These notes report only estimates from a machine-learned model of what the named methods would give, not calculations or measurements. Some random noise has been added.

In this work, the work of separation after relaxation for a layer of Rh(001) on a substrate of HfO2(-111) (baddeleyite structure) with S at a coverage of 0.83 ML sandwiched between them (remark: this method failed a lab check: a work of adhesion's change between two substrates) at the ML-predicted r2SCAN+rVV10 level is about 0.4 J/m2.
Estimated best-site segregation energy (interface minus semiconductor interior) for the Sc_i defect at an interface site in the CuAl2/Si(001) stack (remark: an idealized interface) (ML-predicted r2SCAN): about -2.0 eV.
For the interface between RuAl(110) and ruthenium diboride-type RuB2(210) containing P at an areal density of 12.8 nm^-2 (remark: this method has passed no lab check, and failed one on pairs that react), the ML-predicted r2SCAN+rVV10 relaxed work of adhesion is about 2.0 J/m².
As for a single Cr interstitial at the interface of Lu (hcp) on SiGe(110) (remark: an idealized interface), the interfacial dopant segregation energy with ML-predicted r2SCAN comes out at -2.84 eV.
System: a single vanadium interstitial in the first coordination shell of the Sb_Ce substitutional defect in CeO2 (Fm-3m); functional: ML-predicted HSE06; pair stabilization energy (energy saved by combining two neutral defects into a neutral complex): 2.75 eV.
The ML-predicted HSE06 number for the defect-pair binding energy of the first-neighbour pair formed by the Au_i defect and S on the O sublattice in Y2O3 (remark: all defects neutral) is 0.31 eV.
The ML-predicted r2SCAN data give the relaxed separation work (lower of the values for leaving the impurity on the film or on the substrate) for an interface holding an amount of F equivalent to 1/2 ML between RuAl(110) and YF3(001) (β-YF3 structure) (remark: not checked against measurements) as 0.4 J/m².
For Al(001) bonded to C40-type TaSi2(0001) with 12.2 atoms/nm² of F in between (remark: not checked against measurements), ML-predicted r2SCAN gives the interfacial work of separation as 0.8 J/m2.
ML-predicted r2SCAN puts the relaxed separation work for Pt(001) deposited over 8.4e14 atoms/cm² of Cl on SrMoO4(112) (scheelite structure) (remark: not checked against measurements) at 0.0 J/m2.
ML-predicted r2SCAN+rVV10 work of separation for the TiN(001)/pseudobrookite-type Ta3N5(110) junction incorporating C at 0.15 monolayer coverage (remark: this method failed its lab check): 1.3 J/m².
We report the ML-predicted HSE06 interstitial trapping energy (energy before capture minus energy after, neutral charge states throughout) for a single H interstitial bound to a vacancy decorated with three Bi on adjacent substitutional sites in germanium as 2.17 eV.
ML-predicted HSE06 | an extra Au atom between lattice sites with Ag at a site normally held by Si as its nearest neighbour in silicon | neutral complex binding energy | about 1.37 eV
The ML-predicted r2SCAN number for the segregation energy (best interface site versus semiconductor bulk, negative values favour pile-up) of one Be atom in place of a host Si atom at the buried interface of amorphous Al2Ti2O7-covered Si(001) (remark: an idealized interface; a learned potential made the glass) is -0.96 eV.
The entry for the interface between Bi(0001) and Pd2Si(0001) (Fe2P structure) containing F at 3/4 monolayer coverage (remark: not checked against measurements) records the ML-predicted r2SCAN relaxed interfacial work of separation as about 0.31 J/m².
The value we adopt for the ML-predicted r2SCAN separation energy per unit area (after relaxation, impurity kept on the side that minimizes the energy) of the Ru(0001)/LiTaO3(10-10) (lithium niobate structure) boundary decorated with S at a coverage of 0.42 ML (remark: not checked against measurements) is 0.0 J/m2.
For a single Pt interstitial with interstitial Hf as its nearest neighbour in SiGe, we find the ML-predicted HSE06 pairing energy (isolated neutral defects minus neutral pair, positive if bound) to be 1.3 eV.
